Surrogate-model predictions for materials that may not exist:

## CaSiN2 [Pbca], Sn on Ca's site, in the growth that favours it most
ML-r2SCAN with HSE06 band edges results
remark: further charges may be stable
defect formation energy at mid-gap: 1.5 eV

## trigonal YSbSi2As8Te6 [P3], Pt interstitial
an ML model of the study of a defect (r2SCAN+rVV10, against HSE06's band edges) results
remark: further charges may be stable
E_f(defect) at EF = (EV + EC)/2 for the most favorable chemical potentials: 2.0 eV

## BiAlTe [Cm], Sb on Te's site, in the growth that favours it most
ML-r2SCAN+rVV10 with HSE06 band edges results
remark: further charges may be stable
defect formation energy at mid-gap: 0.5 eV

## trigonal Pb3I4Br2 [P-3m1], Te replacing I
an ML model of the study of a defect (r2SCAN+rVV10, against HSE06's band edges, with one trapped carrier's self-interaction removed) results
remark: further charges may be stable
E_f(defect) at EF = (EV + EC)/2 for the most favorable chemical potentials: 0.4 eV

## rhombohedral strontium carbodiimide [R-3m], interstitial N, in the growth environment that most promotes this defect
ML-r2SCAN with HSE06 band edges results
remark: further charges may be stable
defect formation energy at mid-gap: 4.7 eV

## trigonal Bi4Mg5Ba [P-3m1], Sr replacing Ba, in the growth environment that most promotes this defect
ML-r2SCAN+rVV10 with HSE06 band edges results
remark: further charges may be stable
defect formation energy at mid-gap: -0.1 eV

## monoclinic Hf4Au3K5O12 [C2/m], Au vacancy defect, in the growth environment that most promotes this defect
ML-r2SCAN+rVV10 with HSE06 band edges results
remark: further charges may be stable
defect formation energy at mid-gap: 0.2 eV

## orthorhombic MgKAs3O9 [Pmma], K vacancy defect, in the growth environment that most promotes this defect
ML-r2SCAN with HSE06 band edges results
remark: further charges may be stable
defect formation energy at mid-gap: 1.0 eV

## monoclinic CrGa2InS6 [C2/c], S vacancy defect, in the growth environment that most promotes this defect
ML-r2SCAN+rVV10 with HSE06 band edges results
remark: further charges may be stable
defect formation energy at mid-gap: 1.3 eV

## BaCa(CO3)2 [P21/m], N on O's site, in the growth that favours it most
ML-r2SCAN with HSE06 band edges results
remark: further charges may be stable
defect formation energy at mid-gap: 2.0 eV

## monoclinic monocalcium silicate [C2/c], Au replacing O, in the growth environment that most promotes this defect
ML-r2SCAN with HSE06 band edges results
remark: further charges may be stable
defect formation energy at mid-gap: 2.9 eV

## tetragonal SrBaO2 [P4/mmm], Ba on the O site, in the growth environment that most promotes this defect
ML-r2SCAN+rVV10 with HSE06 band edges results
remark: further charges may be stable
defect formation energy at mid-gap: 2.9 eV

## Ga8As7P [F-43m], C on As's site, in the growth that favours it most
ML-r2SCAN with HSE06 band edges results
remark: further charges may be stable
defect formation energy at mid-gap: 1.3 eV

## triclinic NbSe2Cl2 [P-1], N replacing Se
an ML model of the study of a defect (r2SCAN+rVV10, against HSE06's band edges) results
remark: further charges may be stable
E_f(defect) at EF = (EV + EC)/2 for the most favorable chemical potentials: 2.6 eV

## Sc2O3 [Ia-3], interstitial Mn
an ML model of the study of a defect (r2SCAN, against HSE06's band edges) results
remark: further charges may be stable
E_f(defect) at EF = (EV + EC)/2 for the most favorable chemical potentials: 1.6 eV

## hexagonal magnesium selenide [P6_3mc], H interstitial, in the growth environment that most promotes this defect
ML-r2SCAN+rVV10 with HSE06 band edges results
remark: further charges may be stable
defect formation energy at mid-gap: 2.1 eV

## orthorhombic TiAs2ON4 [Cmcm], Sm replacing Ti
an ML model of the study of a defect (r2SCAN, against HSE06's band edges) results
remark: further charges may be stable
E_f(defect) at EF = (EV + EC)/2 for the most favorable chemical potentials: 3.1 eV

## LiPF6 [R-3], interstitial Li, in the growth that favours it most
ML-r2SCAN with HSE06 band edges results
remark: further charges may be stable
defect formation energy at mid-gap: -0.1 eV

## ScAl7As8 [P213], interstitial As, in the growth that favours it most
ML-r2SCAN with HSE06 band edges results
remark: further charges may be stable
defect formation energy at mid-gap: 2.6 eV

## monoclinic Zn4GeN4 [P2_1/c], H interstitial
an ML model of the study of a defect (r2SCAN, against HSE06's band edges) results
remark: further charges may be stable
E_f(defect) at EF = (EV + EC)/2 for the most favorable chemical potentials: 0.2 eV

## rhombohedral RbZn2BO3H2 [R32], Rb vacancy defect, in the growth environment that most promotes this defect
ML-r2SCAN with HSE06 band edges results
remark: further charges may be stable
defect formation energy at mid-gap: 1.0 eV

## MgSiO3 [C2/c], Co on Mg's site, in the growth that favours it most
ML-r2SCAN with HSE06 band edges results
remark: further charges may be stable
defect formation energy at mid-gap: 0.4 eV

## monoclinic calcium magnesium tungstate [P2_1/c], H interstitial, in the growth environment that most promotes this defect
ML-r2SCAN with HSE06 band edges results
remark: further charges may be stable
defect formation energy at mid-gap: 0.3 eV

## orthorhombic CdCu2SiTe2S2 [Fmm2], H interstitial, in the growth environment that most promotes this defect
ML-r2SCAN with HSE06 band edges results
remark: further charges may be stable
defect formation energy at mid-gap: 1.6 eV

## triclinic Ta3Bi7O18 [P1], Cu interstitial
an ML model of the study of a defect (r2SCAN, against HSE06's band edges) results
remark: further charges may be stable
E_f(defect) at EF = (EV + EC)/2 for the most favorable chemical potentials: 1.2 eV

## hexagonal calcium zinc oxysulfide [P6_3mc], H replacing S
an ML model of the study of a defect (r2SCAN, against HSE06's band edges) results
remark: further charges may be stable
E_f(defect) at EF = (EV + EC)/2 for the most favorable chemical potentials: 1.5 eV

## cubic gallium monophosphide [F-43m], O replacing P, in the growth environment that most promotes this defect
ML-r2SCAN with HSE06 band edges results
remark: further charges may be stable
defect formation energy at mid-gap: 2.4 eV

## Sr5Al2Sb6 [Pnma], Te on Sb's site, in the growth that favours it most
ML-r2SCAN+rVV10 with HSE06 band edges results
remark: further charges may be stable
defect formation energy at mid-gap: 0.9 eV

## tetragonal germanium(IV) oxide [P4_2/mnm], F replacing O, in the growth environment that most promotes this defect
ML-r2SCAN with HSE06 band edges results
remark: further charges may be stable
defect formation energy at mid-gap: -0.3 eV

## Ga3BO6 [Pnma], V on B's site, in the growth that favours it most
ML-r2SCAN with HSE06 band edges results
remark: further charges may be stable
defect formation energy at mid-gap: 0.4 eV

## monoclinic Zn16Si7CO40 [Cm], Mn replacing Zn, in the growth environment that most promotes this defect
ML-r2SCAN with HSE06 band edges results
remark: further charges may be stable
defect formation energy at mid-gap: 0.3 eV

## hexagonal gallium monosulfide [P6_3/mmc], H interstitial
an ML model of the study of a defect (r2SCAN+rVV10, against HSE06's band edges) results
remark: further charges may be stable
E_f(defect) at EF = (EV + EC)/2 for the most favorable chemical potentials: 1.9 eV